Ca4MgAl4Ni4Pt in C2/c
functional: ML-r2SCAN meta-GGA
net spin moment: 0.001 Bohr magnetons per atom